ML estimates for materials that may not exist (not calculations):

With ML-r²SCAN with HSE06 band edges, we obtain for Seᵢ in Mg₂Sn₅Se₁₂ (space group P2/m) (in the growth that favours it most) (remark: further charges may be stable) a formation energy with Fermi level at valence band top (charge +1) of 0.74 eV.
Calculations on Hᵢ in AuGeAs (space group C2) (in the growth that favours it most) with ML-r²SCAN with HSE06 band edges (remark: further charges may be stable) yield a formation energy with Fermi level at valence band top (charge +1) of 1.31 eV.
Calculations on S on Te's site in K2Te (space group Fm-3m) (in the growth that favours it most) with ML-r²SCAN with HSE06 band edges (remark: further charges may be stable) yield a formation energy with Fermi level at valence band top (charge +1) of -0.09 eV.
Calculations on O_N in Sr₅Mo₂N₇ (space group P1̄) (in the growth that favours it most) with ML-r²SCAN with HSE06 band edges (remark: further charges may be stable) yield a formation energy with Fermi level at valence band top (charge +1) of -0.34 eV.
With ML-r²SCAN+rVV10 with HSE06 band edges, we obtain for Sb on B's site in BAlSb2 (space group P-4m2) (in the growth that favours it most) (remark: further charges may be stable) a formation energy with Fermi level at valence band top (charge +1) of 1.35 eV.
With ML-r²SCAN with HSE06 band edges, we obtain for Nd_Ga in GaAl₂As₃ (space group Cc) (in the growth that favours it most) (remark: further charges may be stable) a formation energy with Fermi level at valence band top (charge +1) of 2.80 eV.
With ML-r²SCAN with HSE06 band edges, we obtain for Ge_B in Ba₆SrZr(BO₃)₆ (space group R3̄) (in the growth that favours it most) (remark: further charges may be stable) a formation energy with Fermi level at valence band top (charge +1) of -1.74 eV.
With ML-r²SCAN with HSE06 band edges, we obtain for Al_Be in BaBe₂Si₂O₇ (space group Pmn2₁) (in the growth that favours it most) (remark: further charges may be stable) a formation energy with Fermi level at valence band top (charge +1) of -3.94 eV.
Calculations on Bᵢ in CuBS₂ (space group Imma) (in the growth that favours it most) with ML-r²SCAN with HSE06 band edges (remark: further charges may be stable) yield a formation energy with Fermi level at valence band top (charge +1) of 2.99 eV.
Calculations on Si_Ga in InGa₃O₆ (space group P1̄) (in the growth that favours it most) with ML-r²SCAN with HSE06 band edges (remark: further charges may be stable) yield a formation energy with Fermi level at valence band top (charge +1) of -3.05 eV.
With ML-r²SCAN+rVV10 with HSE06 band edges, we obtain for Tb_Mn in Mn₄Te₃Se (space group P4̄3m) (in the growth that favours it most) (remark: further charges may be stable) a formation energy with Fermi level at valence band top (charge +1) of 0.47 eV.
Calculations on Y_Cu in YCu₃S₃ (space group R3̄) (in the growth that favours it most) with ML-r²SCAN with HSE06 band edges (remark: further charges may be stable) yield a formation energy with Fermi level at valence band top (charge +1) of 2.97 eV.
Calculations on a vanadium substitutional on In in InAl₃P₄ (space group P4̄3m) (in the growth that favours it most) with ML-r²SCAN with HSE06 band edges (remark: further charges may be stable) yield a formation energy with Fermi level at valence band top (charge +1) of 1.20 eV.
With ML-r²SCAN with HSE06 band edges, we obtain for Sn_In in Cu₂InAlS₄ (space group I4̄) (in the growth that favours it most) (remark: further charges may be stable) a formation energy with Fermi level at valence band top (charge +1) of -0.43 eV.
With ML-r²SCAN with HSE06 band edges, we obtain for O_F in Ba₂Mg₃F₁₀ (space group C2/m) (in the growth that favours it most) (remark: further charges may be stable) a formation energy with Fermi level at valence band top (charge +1) of -0.13 eV.
With ML-r²SCAN with HSE06 band edges, we obtain for Inᵢ in In₃IrO₄ (space group P6₃) (in the growth that favours it most) (remark: further charges may be stable) a formation energy with Fermi level at valence band top (charge +1) of 2.36 eV.
Calculations on Naᵢ in antifluorite Na₂Te (in the growth that favours it most) with ML-r²SCAN+rVV10 with HSE06 band edges (remark: further charges may be stable) yield a formation energy with Fermi level at valence band top (charge +1) of -1.87 eV.
With ML-r²SCAN with HSE06 band edges, we obtain for O_P in Ga₂B₂As₃P (space group I4̄2m) (in the growth that favours it most) (remark: further charges may be stable) a formation energy with Fermi level at valence band top (charge +1) of 3.02 eV.
Calculations on In_Cd in KCdSb (space group P4/nmm) (in the growth that favours it most) with ML-r²SCAN+rVV10 with HSE06 band edges (remark: further charges may be stable) yield a formation energy with Fermi level at valence band top (charge +1) of -0.09 eV.
With ML-r²SCAN with HSE06 band edges, we obtain for O_P in Zn₂Ge₂As₃P (space group C2) (in the growth that favours it most) (remark: further charges may be stable) a formation energy with Fermi level at valence band top (charge +1) of 1.67 eV.
With ML-r²SCAN with HSE06 band edges, we obtain for Li_Hg in Cu₂HgGeS₄ (space group I4̄2m) (in the growth that favours it most) (remark: further charges may be stable) a formation energy with Fermi level at valence band top (charge +1) of 1.32 eV.
With ML-r²SCAN+rVV10 with HSE06 band edges, we obtain for Hᵢ in ZrS₂ (space group P6₃/mmc) (in the growth that favours it most) (remark: further charges may be stable) a formation energy with Fermi level at valence band top (charge +1) of -0.18 eV.
With ML-r²SCAN+rVV10 with HSE06 band edges, we obtain for Sn_Mg in MgCdZnAs₂ (space group P3m1) (in the growth that favours it most) (remark: further charges may be stable) a formation energy with Fermi level at valence band top (charge +1) of 0.37 eV.
Calculations on v_Ga in InGaP₂ (space group I4̄2d) (in the growth that favours it most) with ML-r²SCAN with HSE06 band edges (remark: further charges may be stable) yield a formation energy with Fermi level at valence band top (charge +1) of 1.70 eV.
Calculations on Mg_O in Ba₃W₂O₉ (space group P6₃/mmc) (in the growth that favours it most) with ML-r²SCAN with HSE06 band edges (remark: further charges may be stable) yield a formation energy with Fermi level at valence band top (charge +1) of 0.10 eV.
Calculations on Gaᵢ in Sr₃GaSb₃ (space group Cmce) (in the growth that favours it most) with ML-r²SCAN+rVV10 with HSE06 band edges (remark: further charges may be stable) yield a formation energy with Fermi level at valence band top (charge +1) of 1.08 eV.
Calculations on Cl_O in Y₂Mo₄O₁₅ (space group P2₁/c) (in the growth that favours it most) with ML-r²SCAN with HSE06 band edges (remark: further charges may be stable) yield a formation energy with Fermi level at valence band top (charge +1) of -1.73 eV.
Calculations on v_Se in PdAl₃As₂Se₂ (space group P4̄m2) (in the growth that favours it most) with ML-r²SCAN with HSE06 band edges (remark: further charges may be stable) yield a formation energy with Fermi level at valence band top (charge +1) of 1.91 eV.
With ML-r²SCAN+rVV10 with HSE06 band edges, we obtain for In_Cd in CdZn₄Te₄S (space group Imm2) (in the growth that favours it most) (remark: further charges may be stable) a formation energy with Fermi level at valence band top (charge +1) of -0.62 eV.
With ML-r²SCAN with HSE06 band edges, we obtain for Pb on Bi's site in YBiO3 (space group R3c) (in the growth that favours it most) (remark: further charges may be stable) a formation energy with Fermi level at valence band top (charge +1) of -0.39 eV.
Calculations on Cl_O in MgCdIn₂Ga₂O₈ (space group P1̄) (in the growth that favours it most) with ML-r²SCAN with HSE06 band edges (remark: further charges may be stable) yield a formation energy with Fermi level at valence band top (charge +1) of -1.31 eV.
Calculations on Cd_Ag in Ag₄HgGe₂S₇ (space group Cc) (in the growth that favours it most) with ML-r²SCAN with HSE06 band edges (remark: further charges may be stable) yield a formation energy with Fermi level at valence band top (charge +1) of -0.71 eV.